Approximate values from a learned model for real and hypothetical materials (not calculations)

- TiPt3 on top of O-terminated diamond (100): ML-r2SCAN with HSE06 band edges (remark: this method failed a lab check) p-type SBH 2.16 eV
- HfW2 on top of 6H-SiC (0001): ML-r2SCAN with HSE06 band edges (remark: this method failed a lab check) p-type SBH 2.08 eV